Values estimated by a neural network (not calculations).

According to ML-r2SCAN+rVV10, HoHTe (P4/nmm) has a modulus of elasticity in shear of 44.2 GPa.